Wherever a method is named below, the value is a machine-learned estimate of what it would give, not a calculation or measurement. Some random noise has been added.

Using ML-estimated DFT (r2SCAN), we find that the interfacial work of separation (both surfaces relaxed, impurity retained by the one that binds it more strongly) for NbO (110) (niobium monoxide structure) coated with Nb (110), with 1.0e15 atoms/cm² of O at the boundary (remark: not checked against measurements) is about 2.2 J/m².
Entry for an Au interstitial defect complexed with interstitial Ti (Au$_{i}$–Ti$_{i}$) in anatase titanium(IV) oxide: ML-estimated hybrid DFT (HSE06) binding energy of the complex for neutral defects (isolated defects minus complex) = 0.52 eV.
With ML-estimated r2SCAN+rVV10, the relaxed separation energy per unit area for the Be (0001)/YB2 (10-11) (aluminium diboride structure) boundary decorated with Mn impurities at 6.3e14 cm⁻² (remark: this method has passed no lab check, and failed one on pairs that react) is 3.4 J/m².
ML-estimated hybrid DFT (HSE06) | Ge containing the Zn_i defect attached to a vacancy whose nearest neighbours include four N | interstitial trapping energy (energy before capture minus energy after, neutral charge states throughout) | 1.8 eV
In the ML-estimated DFT (r2SCAN) description of interstitial Hf where GdSi2 meets Si (100) (remark: an idealized interface), the bulk-to-interface segregation energy is -2.9 eV.
[ML-estimated r2SCAN+rVV10] The impurity-modified work of separation for Y2SiO5 (001) (X2 oxyorthosilicate structure) coated with Co (0001), with 3.1 atoms/nm² of S at the boundary (remark: this method failed a lab check: a work of adhesion's change between two substrates) is about 1.0 J/m².
Applied to interstitial Pd next to interstitial W in zinc-blende GaP (F-43m), ML-estimated hybrid DFT (HSE06) gives the binding energy (positive if they attract) (between neutral defects) as 0.7 eV.
Note that the ML-estimated DFT (r2SCAN) relaxed separation work (lower of the values for leaving the impurity on the film or on the substrate) for Os (0001) deposited over B at a coverage of 0.43 ML on HfO2 (101) (tetragonal zirconia structure) (remark: not checked against measurements) is 2.0 J/m².
Estimated Eb (isolated defects minus complex) for neutral pair from neutral constituents for the P–Ta complex (P_O–Ta_i) in C-type Sc2O3 (ML-estimated hybrid DFT (HSE06)): 3.7 eV.
The ML-estimated hybrid DFT (HSE06) data give the total binding energy for the vacancy-dopant cluster BiCV in diamond-cubic Ge (Fd-3m) (remark: all defects neutral) as 1.8 eV.
In the case of a vacancy of O next to Si on O's site in cubic Sc2O3 (Ia-3), the binding energy (positive if they attract) (between neutral defects) from ML-estimated hybrid DFT (HSE06) is about 3.6 eV.
Based on ML-estimated hybrid DFT (HSE06), the Eb for neutral defects (positive if bound) for the complex formed by Zr in an interstitial position and Mo at the Hf position in m-hafnium(IV) oxide is estimated at 5.6 eV.
Q: What is the ML-estimated DFT (r2SCAN) work of separation (relaxed, with the impurity staying on whichever surface gives the lower energy) for a layer of Ru (0001) on a substrate of BaO-terminated BaSnO3 (001) (cubic perovskite structure) with O at 11.8 atoms per nm² sandwiched between them (remark: not checked against measurements)? A: 0.0 J/m².
